Calculated results with some random noise added

Q: What does approximate HSE06 give for Ga on Hf's site next to Sr on Hf's site in HfZrO4 (Pc) (an ordered alloy) (remark: the host may rearrange around Ga_Hf–Sr_Hf(0))?
A: The pairing energy for (Ga_{Hf}-Sr_{Hf}) (q = 0) from Ga_{Hf} (q = 0) + Sr_{Hf} (q = 0) (positive if bound) is 1.21 eV.

Q: What does approximate HSE06 give for a N_{B}-O_{N} pair in hexagonal BN?
A: The pairing energy for neutral pair from neutral constituents (positive if bound) is 3.59 eV.

Task: estimate the approximate HSE06 result for a La_{Hf}-V_{O} pair in polar orthorhombic HfO2 (#29).
Answer: pairing energy for (La_{Hf}-V_{O}) (q = +1) from La_{Hf} (q = -1) + V_{O} (q = +2) (positive if bound) 1.3 eV

Q: What does approximate HSE06 give for Mg on Al's site next to Mg on Al's site in wurtzite AlN (P63mc)?
A: The pairing energy for (Mg_{Al}-Mg_{Al}) (q = +1) from Mg_{Al} (q = 0) + Mg_{Al} (q = 0) + h⁺ (positive if bound) is 0.54 eV.

Q: What does approximate HSE06 give for a S_{O}-Sn_{Si} pair in quartz (SiO2) (#154)?
A: The pairing energy for (S_{O}-Sn_{Si}) (q = +1) from S_{O} (q = +1) + Sn_{Si} (q = 0) (positive if bound) is 1.25 eV.

Q: What does approximate HSE06 give for a Zr_{Al}-H_{i} pair in sapphire (Al2O3)?
A: The pairing energy for (Zr_{Al}-H_{i}) (q = -2) from Zr_{Al} (q = -1) + H_{i} (q = -1) (positive if bound) is 0.76 eV.

Q: What does approximate HSE06 give for an Al_{Zr}-Ge_{Zr} pair in baddeleyite (ZrO2)?
A: The pairing energy for (Al_{Zr}-Ge_{Zr}) (q = 0) from Al_{Zr} (q = 0) + Ge_{Zr} (q = 0) (positive if bound) is 0.48 eV.

Q: What does approximate HSE06 give for Zn on Ga's site next to a vacancy of Ga in wurtzite GaN (P63mc) (remark: Zn_Ga–v_Ga(0) can rearrange into a lower defect; the host may rearrange around Zn_Ga–v_Ga(0); Zn_Ga–v_Ga can rearrange into a lower defect)?
A: The pairing energy for neutral pair from neutral constituents (positive if bound) is 1.39 eV.

Task: estimate the approximate HSE06 result for a Bi_{Si}-P_{Si} pair in Si-I.
Answer: pairing energy for (Bi_{Si}-P_{Si}) (q = 0) from Bi_{Si} (q = 0) + P_{Si} (q = +1) + e⁻ (positive if bound) 0.73 eV

Q: What does approximate HSE06 give for a B_{Be}-B_{Be} pair in α-BeO?
A: The pairing energy for (B_{Be}-B_{Be}) (q = +2) from B_{Be} (q = +1) + B_{Be} (q = +1) (positive if bound) is -0.14 eV.

Task: estimate the approximate HSE06 result for a B_{C}-O_{i} pair in 4H-SiC.
Answer: pairing energy for neutral pair from neutral constituents (positive if bound) 1.65 eV

Task: estimate the approximate HSE06 result for F on O's site next to Y on Sn's site in α-SnO (P4/nmm) (remark: F_O–Y_Sn(+2) has rearranged away from the named sites).
Answer: pairing energy for (F_{O}-Y_{Sn}) (q = +2) from F_{O} (q = +1) + Y_{Sn} (q = +1) (positive if bound) 0.09 eV

Task: estimate the approximate HSE06 result for a La_{Zr}-Y_{Zr} pair in zircon-type ZrSiO4.
Answer: pairing energy for EF = Ev + Eg/2 (positive if bound) -0.53 eV

Q: What does approximate HSE06 give for Te on As's site next to Zn on Ga's site in CuAu-I ordered InGaAs2 (P-4m2) (an ordered alloy)?
A: The pairing energy for p-type limit, EF = Ev (positive if bound) is 0.29 eV.

Task: estimate the approximate HSE06 result for a C_{P}-H_{i} pair in zincblende InP (#216).
Answer: pairing energy for (C_{P}-H_{i}) (q = 0) from C_{P} (q = -1) + H_{i} (q = +1) (positive if bound) 1.48 eV

Q: What does approximate HSE06 give for a N_{O}-H_{i} pair in beta-Ga2O3 (remark: N_O–H_i(+5) may not be converged)?
A: The pairing energy for (N_{O}-H_{i}) (q = +5) from N_{O} (q = +4) + H_{i} (q = +1) (positive if bound) is -1.16 eV.